## Br₄CsLiRb₂ (Pccm, #49)
ML-DD-r²SCANH results
predicted VBM–CBM gap: 7.4 eV

## AgSe₇SiY₃ (P6₃, #173)
ML-HSE06 results
predicted VBM–CBM gap: 2.4 eV

## Ca2Ga2O5 (Pbca)
ML-HSE06 results
predicted VBM–CBM gap: 4.8 eV

## Ga₄SSb₄Zn (P2/m, #10)
ML-HSE06 results
predicted VBM–CBM gap: 0.6 eV

## AsBaInSe (R3m, #160)
ML-DD-r²SCANH with spin-orbit coupling results
predicted VBM–CBM gap: 1.0 eV

## ScSbIn2Te4 (P2/m)
ML-HSE06 results
predicted VBM–CBM gap: 0.0 eV

## Cl₆KNpV (Fdd2, #43)
ML-HSE06 results
predicted VBM–CBM gap: 2.7 eV

## CaYGa3OS6 (P21)
ML-HSE06 results
predicted VBM–CBM gap: 3.8 eV

## CaP₁₄Zn (Pnma, #62)
ML-HSE06 results
predicted VBM–CBM gap: 1.9 eV

## potassium trifluorostannate(II) (P2₁2₁2₁, #19)
ML-HSE06 results
predicted VBM–CBM gap: 4.8 eV

## CrGeMnO₆ (P4₂nm, #102)
ML-HSE06 results
predicted VBM–CBM gap: 2.1 eV

## CsNbO₂(SeO₄)·H₂O (P2₁/c, #14)
ML-HSE06 results
predicted VBM–CBM gap: 5.0 eV